Q: What does ML-DFT (r2SCAN) give for Cu2CdGeSe2Te2 (C2, No. 5)?
A: The electronic permittivity is 13.4.

Task: estimate the ML-r²SCAN with HSE06 band edges result for the C_P defect in ZnGe2P2 (C2, No. 5) (at the defect's most favorable μ limit) (remark: further charges may be stable).
Answer: formation energy with Fermi level in mid gap 1.72 eV

Q: What does ML-DFT (r2SCAN) give for Co3Mg in contact with amorphous SiO2 (remark: a learned potential made the glass; this method failed a lab check)?
A: The effective work function is 3.44 eV.

Q: What does an ML model of a dielectric-dependent hybrid + SOC give for the β-(AlxGa1−x)2O3 (x = 0.75)/β-Al1.25In0.25Ga0.5O3 heterojunction, strained to β-Ga2O3 (001) (remark: this method failed a lab check)?
A: The electron barrier from the first layer into the second is -0.60 eV.